Properties predicted by machine learning for real and hypothetical materials

Q: What does ML-r2SCAN give for the Bi–Ta exchange defect in TaBiO4 (Pnna, No. 52) (charge: 0)?
A: The antisite pair formation energy (nearby sites) is 2.60 eV.

Task: estimate the ML-HSE06+SOC result for a Zn0.4375Cd0.5625S/In0.75Al0.25As heterostructure, strained to InP (001) (remark: this method failed a lab check).
Answer: CBM of In0.75Al0.25As relative to Zn0.4375Cd0.5625S -0.12 eV

Task: estimate the ML-r2SCAN result for V3ZrB4 (Pmm2, No. 25).
Answer: intrinsic resistivity at 300 K 21.2 micro-ohm cm

Task: estimate the ML-HSE06 result for Si on Ga's site in GaP (F-43m) (remark: further charges may be stable).
Answer: (+/0) CTL above the VBM 2.20 eV